Learned estimates of DFT results for known or invented materials

ML-r²SCAN+rVV10 run on bilayer Ti2AsSe2 (remark: this method failed a lab check) finished: work of separation = 0.373 J/m²